# Properties predicted by machine learning for materials that may not exist (not first-principles results)

We ran ML-r²SCAN on the (0001) facet of Ba₂Mg₁₂Ge₇ (space group P3̄, trigonal) and found that its E_vac − E_VBM is 2.43 eV. We ran ML-r2SCAN+rVV10 on Rb₃Ag₂GaS₄ (space group P2₁/c, monoclinic) (temperature: 300) and found that its average lattice thermal conductivity κL at 300 K without isotope scattering (Boltzmann transport equation, r2SCAN) is 0.37 W/m·K.